monoclinic La2Ti2Al3Si3 (P2_1/m) / ML-r2SCAN meta-GGA / G 63 GPa
tetragonal Cu3SnPd5Pt6 (I-42m) / ML-r2SCAN meta-GGA / G 62 GPa
cubic Y2AuSn (Fm-3m) / ML-r2SCAN meta-GGA / G 24.7 GPa
orthorhombic Pd5As3 (Cmc2_1) / ML-r2SCAN meta-GGA / G 28.0 GPa